# Estimates from a network trained on simulations for materials that may not exist

Task: estimate the ML-r²SCAN result for MnRu₂Sn [Imm2, orthorhombic].
Answer: Drude plasma energy ħΩ_p 3.1 eV

Task: estimate the ML-PBEsol result for IrW [P4/mmm, tetragonal].
Answer: electrical resistivity at 300 K 8 micro-ohm cm